At the ML-HSE level, Sb replacing Sn (Sb_Sn) in tetragonal SnSi3 in P-4m2, No. 115 (remark: further charges may be stable) shows a (1+/0) donor level above the valence band of 0.73 eV.
At the ML-r2SCAN with HSE06 band edges level, a K interstitial (K_i) in rhombohedral KRuO3 in R-3, No. 148 (remark: further charges may be stable) shows a (1+/0) donor level above the valence band of 1.92 eV.
According to ML-HSE, Nb replacing Zr (Nb_Zr) in monoclinic ZrF4 (zirconium tetrafluoride) in P2_1/c, No. 14 (remark: further charges may be stable) has a (1+/0) donor level above the valence band of 5.08 eV.
At the ML-HSE level, Cl on O's site in BaWO4 in I41/a (remark: further charges may be stable) shows a (1+/0) donor level above the valence band of 4.04 eV.
At the ML-DD-RSH-CAM level, a missing S atom (v_S) in monoclinic SrB8S13 in Cc, No. 9 (remark: further charges may be stable) shows a (1+/0) donor level above the valence band of 2.12 eV.
According to ML-HSE, N replacing O (N_O) in orthorhombic GeO2 (germanium dioxide) in Pbcn, No. 60 (remark: further charges may be stable) has a (1+/0) donor level above the valence band of 1.01 eV.
At the ML-r2SCAN+rVV10 with HSE06 band edges level, Nd replacing Cd (Nd_Cd) in rhombohedral CdIn4P4Se in R3m, No. 160 (remark: further charges may be stable; 4f levels left out) shows a (1+/0) donor level above the valence band of 1.26 eV.
At the ML-r2SCAN with HSE06 band edges level, Se replacing As (Se_As) in monoclinic Hf2RhIrAs2 in Pm, No. 6 (remark: further charges may be stable) shows a (1+/0) donor level above the valence band of 0.53 eV.
According to ML-DD-RSH-CAM, Au on the S site (Au_S) in trigonal Rb3KAu6S5 in P31m, No. 157 (remark: further charges may be stable) has a (1+/0) donor level above the valence band of 1.22 eV.
According to ML-DD-RSH-CAM, a missing N atom (v_N) in hexagonal ZnSi9SN14 in P6_3, No. 173 (remark: further charges may be stable) has a (1+/0) donor level above the valence band of 2.89 eV.
According to ML-r2SCAN with HSE06 band edges, H replacing O (H_O) in orthorhombic HfO2 (hafnium oxide) in Pca2_1, No. 29 (remark: further charges may be stable) has a (1+/0) donor level above the valence band of 5.13 eV.
At the ML-HSE level, Cr replacing Al (Cr_Al) in monoclinic Ag2Al2Te3Se in C2, No. 5 (remark: further charges may be stable) shows a (1+/0) donor level above the valence band of 0.01 eV.
According to ML-r2SCAN+rVV10 with HSE06 band edges, a Mg interstitial (Mg_i) in rhombohedral Mg2BrF3 in R-3m, No. 166 (remark: further charges may be stable) has a (1+/0) donor level above the valence band of 6.32 eV.
According to ML-DD-RSH-CAM, interstitial H (H_i) in monoclinic MgMoO4 (magnesium molybdate) in P2/c, No. 13 (remark: further charges may be stable) has a (1+/0) donor level above the valence band of 3.71 eV.
At the ML-r2SCAN with HSE06 band edges level, Sn on the P site (Sn_P) in tetragonal CdSnP2 (cadmium tin phosphide) in I-42d, No. 122 (remark: further charges may be stable) shows a (1+/0) donor level above the valence band of 0.29 eV.
According to ML-DD-RSH-CAM, F on S's site in PdS in P42/m (remark: further charges may be stable) has a (1+/0) donor level above the valence band of 0.73 eV.
At the ML-r2SCAN with HSE06 band edges level, Nb replacing Hf (Nb_Hf) in trigonal Hf2N2S in P-3m1, No. 164 (remark: further charges may be stable) shows a (1+/0) donor level above the valence band of 1.64 eV.
According to ML-r2SCAN+rVV10 with HSE06 band edges, interstitial H in Cs3LiCu2MgTe4 in C2/m (remark: further charges may be stable) has a (1+/0) donor level above the valence band of 0.50 eV.
At the ML-r2SCAN with HSE06 band edges level, H replacing O (H_O) in rhombohedral ZnInGaO4 (indium gallium zinc oxide) in R3m, No. 160 (remark: further charges may be stable) shows a (1+/0) donor level above the valence band of 2.99 eV.
According to ML-HSE, Sb vacancy in BaSi7Sb10 in P1 (remark: further charges may be stable) has a (1+/0) donor level above the valence band of 0.23 eV.
According to ML-HSE, Ni replacing Te (Ni_Te) in hexagonal MgTe (magnesium telluride) in P6_3/mmc, No. 194 (remark: further charges may be stable) has a (1+/0) donor level above the valence band of 0.74 eV.
At the ML-HSE level, Cr replacing Sc (Cr_Sc) in cubic ScN (scandium nitride) in Fm-3m, No. 225 (remark: further charges may be stable) shows a (1+/0) donor level above the valence band of 0.10 eV.
At the ML-DD-RSH-CAM level, interstitial H (H_i) in tetragonal In2MoO6 in P4_2/mnm, No. 136 (remark: further charges may be stable) shows a (1+/0) donor level above the valence band of 2.65 eV.
According to ML-DD-RSH-CAM, interstitial C in Al3BC3 in P63cm (remark: further charges may be stable) has a (1+/0) donor level above the valence band of 1.16 eV.
According to ML-HSE, Sb replacing Sn (Sb_Sn) in orthorhombic Al4SnO7 in Pmn2_1, No. 31 (remark: further charges may be stable) has a (1+/0) donor level above the valence band of 3.11 eV.
According to ML-r2SCAN+rVV10 with HSE06 band edges, F replacing Te (F_Te) in monoclinic Ag2HgGeTe2S2 in C2, No. 5 (remark: further charges may be stable) has a (1+/0) donor level above the valence band of 0.87 eV.
At the ML-HSE level, Sc replacing Ti (Sc_Ti) in orthorhombic K2TiO3 (potassium metatitanate) in Cmcm, No. 63 (remark: further charges may be stable) shows a (1+/0) donor level above the valence band of 0.97 eV.
According to ML-HSE, a missing F atom (v_F) in orthorhombic K3TlF4 in Amm2, No. 38 (remark: further charges may be stable) has a (1+/0) donor level above the valence band of 3.11 eV.
At the ML-r2SCAN+rVV10 with HSE06 band edges level, a missing Al atom (v_Al) in rhombohedral InAlN2 in R3m, No. 160 (remark: further charges may be stable) shows a (1+/0) donor level above the valence band of 1.22 eV.
According to ML-r2SCAN with HSE06 band edges, N on O's site in KMgP3O9 in P-6c2 (remark: further charges may be stable) has a (1+/0) donor level above the valence band of 0.16 eV.
According to ML-r2SCAN+rVV10 with HSE06 band edges, La replacing Hg (La_Hg) in cubic MgHg3Se4 in P-43m, No. 215 (remark: further charges may be stable) has a (1+/0) donor level above the valence band of 0.75 eV.
At the ML-HSE level, Cl replacing O (Cl_O) in triclinic In2O(PO4) in P-1, No. 2 (remark: further charges may be stable) shows a (1+/0) donor level above the valence band of 3.23 eV.